Machine-learning estimates, not calculations

Q: What does ML-estimated HSE06 give for the aluminum-fluorine pair (Al<sub>W</sub>–F<sub>Se</sub>) in 2H-WSe<sub>2</sub> (P6<sub>3</sub>/mmc, hexagonal)?
A: The association energy (positive means attraction) for Al<sub>W</sub>′′ + F<sub>Se</sub><sup>×</sup> → (Al<sub>W</sub>-F<sub>Se</sub>)′′ is 1.93 eV.

Q: What does estimated HSE06 give for the arsenic-lithium pair (As<sub>O</sub>–Li<sub>i</sub>) in A-La<sub>2</sub>O<sub>3</sub>?
A: The association energy (positive means attraction) for As<sub>O</sub><sup>•</sup> + Li<sub>i</sub><sup>•</sup> → (As<sub>O</sub>-Li<sub>i</sub>)<sup>••</sup> is 0.18 eV.

Q: What does ML-predicted HSE06 give for the beryllium-sulfur pair (Be<sub>Hf</sub>–S<sub>O</sub>) in ferroelectric orthorhombic HfO<sub>2</sub> (remark: shallow levels aren't counted)?
A: The (0/2+) level relative to the valence band maximum is 2.29 eV.

Q: What does surrogate HSE06 give for Sr on Si's site next to interstitial Cu in α-quartz SiO2 (P3221)?
A: The association energy (positive means attraction) for Sr<sub>Si</sub><sup>×</sup> + Cu<sub>i</sub><sup>••</sup> → (Sr<sub>Si</sub>-Cu<sub>i</sub>)<sup>••</sup> is 1.93 eV.

Task: estimate the ML-predicted HSE06 result for the arsenic-gallium pair (As<sub>Ti</sub>–Ga<sub>Ti</sub>) in rutile TiO<sub>2</sub> (P4<sub>2</sub>/mnm, tetragonal) (remark: shallow levels aren't counted).
Answer: (2-/0) level relative to the valence band maximum 2.82 eV

Task: estimate the ML-predicted HSE06 result for Mg on Ga's site next to interstitial Ni in β-Ga2O3 (C2/m).
Answer: association energy (positive means attraction) for Mg<sub>Ga</sub>′ + Ni<sub>i</sub><sup>••</sup> → (Mg<sub>Ga</sub>-Ni<sub>i</sub>)<sup>•</sup> 1.19 eV

Q: What does surrogate HSE06 give for the sulfur-sodium pair (S<sub>Si</sub>–Na<sub>i</sub>) in diamond cubic Si?
A: The association energy (positive means attraction) for S<sub>Si</sub><sup>•</sup> + Na<sub>i</sub><sup>•</sup> → (S<sub>Si</sub>-Na<sub>i</sub>)<sup>••</sup> is -0.14 eV.

Q: What does ML-r²SCAN give for diffusion of interstitial tantalum in Ge (Fd-3m, cubic) (diamond-cubic, charge state +3)?
A: The migration barrier is 1.64 eV.

Q: What does surrogate r²SCAN give for Si migration by the vacancy mechanism in ZrO2 (P42/nmc) (tetragonal, on Zr's site, paired with a vacancy of Zr, charge -4)?
A: The migration barrier is 3.5 eV.

Q: What does ML-HSE06 give for Hf on Zn's site next to Ti on Zn's site in InGaZnO4 (P2/m) (an ordered alloy)?
A: The association energy (positive means attraction) for E<sub>F</sub> = E<sub>v</sub> + E<sub>g</sub>/2 is -0.98 eV.

Q: What does ML-HSE06 give for the strontium-copper pair (Sr<sub>Al</sub>–Cu<sub>i</sub>) in α-Al<sub>2</sub>O<sub>3</sub>?
A: The association energy (positive means attraction) for Sr<sub>Al</sub>′ + Cu<sub>i</sub><sup>••</sup> → (Sr<sub>Al</sub>-Cu<sub>i</sub>)<sup>•</sup> is 1.09 eV.

Q: What does estimated HSE06 give for the oxygen-copper pair (O<sub>As</sub>–Cu<sub>i</sub>) in cubic GaAs (remark: shallow levels aren't counted)?
A: The (0/2+) level relative to the valence band maximum is 0.43 eV.

Task: estimate the ML-HSE06 result for the nitrogen-tungsten pair (N<sub>B</sub>–W<sub>B</sub>) in h-BN (remark: shallow levels aren't counted).
Answer: (2+/3+) level's depth below the conduction band minimum 4.79 eV

Q: What does surrogate r²SCAN give for vacancy-mediated bismuth diffusion on the silicon sublattice in SiC (F-43m, cubic) (3C, charge state -2)?
A: The migration barrier is 3.64 eV.

Task: estimate the estimated HSE06 result for the beryllium-rhenium pair (Be<sub>Cd</sub>–Re<sub>Cd</sub>) in zinc-blende CdTe.
Answer: association energy (positive means attraction) for E<sub>F</sub> = E<sub>v</sub> + E<sub>g</sub>/2 0.05 eV

Q: What does ML-predicted r²SCAN give for vacancy-mediated arsenic diffusion on the aluminum sublattice in AlN (P6<sub>3</sub>mc, hexagonal) (wurtzite, charge state -1)?
A: The migration barrier is 3.1 eV.